formula, symmetry, functional, predicted energy band gap [eV]
trigonal Ti₉In₂N₄O₃, "P-3c1, trigonal", ML-DFT-r2SCAN, 0.00